Estimates, from a fitted model

Columns: ML-estimated E_g [electronvolts]; ML-estimated enthalpy of formation from the elements [eV atom⁻¹]; ML-estimated Debye temperature [kelvins]
Ba1.7214Sr0.0906H2.618Br: 3.09 -1.20 228
CuAgHgGeSe4 [I-4]: 0.76 -0.27 191
Fe0.4Cu0.6Cr2S4: 0.75 -0.82 374
Cs2Na0.94Ag0.06BiF6: 4.27 -2.72 225
Ga0.8In0.1P0.2As0.9: 1.43 -0.39 324
Bi1.84Y0.16Ag0.3O2.92: 2.65 -1.34 231
SnMg2S2Te2: 1.44 -0.91 216
O4Sm3: 4.67 -3.78 364
Pt0.97Se1.94S0.06: 0.95 -0.37 207
Na3PO4: 6.14 -2.51 481
Ga0.4Si0.6 [P6_3/mmc]: 0.86 -0.02 400
CdTa4O11: 4.19 -2.90 349
NdNbCd2O6: 3.31 -2.54 383
Yb1.9Tm0.1SO2: 3.62 -3.25 342
Tm6Ca2Sr5Se16: 2.45 -2.18 234
AsPDy: 0.66 -1.12 318
Rb2CsSbCl6: 3.24 -1.73 143
CdTmRbTe3 [Cmcm]: 1.79 -1.17 144
CsSnCl1.67Br1.33: 2.29 -1.51 152
C2H2O6Ti: 3.65 -1.70 389
Ge0.01Ca0.99Se0.9S0.1: 3.85 -2.28 331
Fe3Ga6CdS13: 2.12 -0.83 297
Ga4CsTe6: 1.50 -0.61 156
Zn0.85Ba0.15Se [F-43m]: 2.58 -1.06 246